Values estimated by a neural network for possibly hypothetical materials

Ni₅Cr₂O₈ (Immm, orthorhombic)
functional: ML-r2SCAN+U and HSE06
high-frequency dielectric constant: 4.79

Sr₆Ac₃Y₂Sn₃P₁₃ (R3m, rhombohedral)
functional: ML-r2SCAN
r2SCAN electronic dielectric constant: 9.8

KCu₃S₂ (C2/m, monoclinic)
functional: ML-r2SCAN
r2SCAN electronic dielectric constant: 7.21

RbCa₂H₂I₃ (Pm3̄m, cubic)
functional: ML-r2SCAN
high-frequency dielectric constant: 3.61

MgAu2Se2S2O16 (P21)
functional: ML-r2SCAN and HSE06
high-frequency dielectric constant: 2.98

Dy₄SbO₄Br (P2/m, monoclinic)
functional: ML-r2SCAN
r2SCAN electronic dielectric constant: 6.49

Sn₂As₂S₉ (C2, monoclinic)
functional: ML-HSE06
high-frequency dielectric constant: 5.30

In₂V₂N₇ (P1, triclinic)
functional: ML-HSE06, on the structure from r2SCAN+U
ε_∞ (HSE06): 8.6

Cs2RbSn3P3 (P212121)
functional: ML-r2SCAN
high-frequency dielectric constant: 6.60

ZnH₆C₅O₄ (Cm, monoclinic)
functional: ML-r2SCAN
high-frequency dielectric constant: 2.47

CoInWO₆ (P312, trigonal)
functional: ML-HSE06
high-frequency dielectric constant: 5.27

WO2F (C2/c)
functional: ML-r2SCAN+U and PBEsol+U
high-frequency dielectric constant: 7.11